README: all listed values are machine-learned estimates of what the stated method would give and should not be cited as calculations or measurements. Some random noise has been added.

The ML-HSE06 result for the Eb for neutral pair from neutral constituents (energy cost of separating the pair) of Ag on Ge's site next to interstitial Hf in diamond-cubic Ge (Fd-3m) is 2.3 eV.
Result for Na on Si's site next to interstitial Al in zinc-blende SiGe (F-43m, an ordered alloy), ML-HSE06 level, binding energy (positive if they attract) (between neutral defects): 4.54 eV.
Question: For a monovacancy with three Ga substituted in its first shell in diamond-cubic Ge (Fd$\bar{3}$m) after capturing one Nb atom in an interstitial position, what is the attachment energy (one extra neutral interstitial joining a neutral cluster, positive if bound) in ML-HSE06? Answer: 2.73 eV.
Density functional theory with ML-HSE06 puts the binding energy (positive if they attract) (between neutral defects) for the Mn_Si–C_i complex in Si at 2.50 eV.
